Estimates for ideal, clean interfaces

Pm-3m YZn(100) on Pm-3m LiTl(100) was studied in ML-r²SCAN+rVV10, where its work of separation W_sep equals 2.48 J/m².
HoHg(110) deposited on TaB(001) was studied in ML-r²SCAN+rVV10, where its work of separation W_sep equals 3.02 J/m².